A fitted model's guesses for possibly hypothetical materials.

Na2SeGeS4(110) surface [No. 82] | ML-DFT (r2SCAN) | ionization energy: 5.38 eV
Cu2GeO3(111) surface [No. 36] | ML-DFT (r2SCAN) | ionization energy: 5.33 eV
CdSc2O4(001) surface [No. 62] | ML-DFT (r2SCAN) | ionization energy: 6.38 eV
NaS2 (disodium tetrasulfide) [No. 14], (001) face | ML-r²SCAN+rVV10 | ionization energy: 4.41 eV
La2CoO5 [P21/c], (10-2) surface | ML-DFT (r2SCAN) | ionization energy: 5.34 eV
AgPb2Nb3O10(112) surface [No. 44] | ML-r²SCAN+rVV10 | ionization energy: 6.13 eV
Mg2MnSe2O8(100) surface [No. 15] | ML-DFT (r2SCAN) | ionization energy: 5.64 eV
W2Se3O [P63/mmc], (0001) surface | ML-r²SCAN+rVV10 | ionization energy: 5.41 eV
Li2La2YBO8(21-1) surface [No. 14] | ML-DFT (r2SCAN) | ionization energy: 5.12 eV
KBaFeWO6(001) surface [No. 129] | ML-DFT (r2SCAN) | ionization energy: 3.59 eV
V2Cu2Sb4O13(111) surface [No. 36] | ML-r²SCAN+U+rVV10 | ionization energy: 6.20 eV
Be2PtSe2S [P-4m2], (001) surface | ML-DFT (r2SCAN) | ionization energy: 5.50 eV
Mg3UN4(110) surface [No. 65] | ML-r²SCAN+D4 | ionization energy: 4.07 eV
ZnFeO2(0001) surface [No. 166] | ML-DFT (r2SCAN) | ionization energy: 3.86 eV
CuV2O6 (copper(II) metavanadate) [No. 14], (11-2) face | ML-DFT (r2SCAN) | ionization energy: 7.61 eV
Cu3TaSe4 (copper tantalum selenide) [No. 215], (310) face | ML-DFT (r2SCAN) | ionization energy: 4.79 eV